InGaSe3S2 [Cc], N on S's site / ML-r2SCAN+rVV10 with HSE06 band edges (remark: further charges may be stable) / (0/−1) defect level below the bottom of the conduction band 1.35 eV
monoclinic LiBeN (lithium beryllium nitride) [No. 14], substitutional C impurity at the N site (C_N) / ML-r2SCAN with HSE06 band edges (remark: further charges may be stable) / (0/−1) defect level below the bottom of the conduction band 1.96 eV
ZnNiPdO4 [Imma], Sm on Pd's site / ML-r2SCAN with HSE06 band edges (remark: further charges may be stable; 4f levels left out) / (0/−1) defect level below the bottom of the conduction band 1.24 eV
monoclinic Sm₃GaAs₂WO₁₄ [No. 8], substitutional F impurity at the O site (F_O) / ML-r2SCAN+rVV10 with HSE06 band edges (remark: further charges may be stable; 4f levels left out) / (0/−1) defect level below the bottom of the conduction band 1.05 eV
monoclinic La₂Si₂O₇ [No. 12], substitutional vanadium impurity at the La site / ML-r2SCAN with HSE06 band edges (remark: further charges may be stable) / (0/−1) defect level below the bottom of the conduction band 2.25 eV
monoclinic BaV₂TeO₈ [No. 14], substitutional Mo impurity at the vanadium site (Mo_V) / ML-r2SCAN with HSE06 band edges (remark: further charges may be stable) / (0/−1) defect level below the bottom of the conduction band 0.51 eV
monoclinic NbSeCl₃ [No. 13], H interstitial (Hᵢ) / ML-DD-RSH-CAM (remark: further charges may be stable) / (0/−1) defect level below the bottom of the conduction band 0.78 eV
tetragonal Cd₃BeTe₄ (cadmium beryllium telluride) [No. 121], substitutional Fe impurity at the Be site (Fe_Be) / ML-hybrid DFT (HSE06) (remark: further charges may be stable) / (0/−1) defect level below the bottom of the conduction band 0.33 eV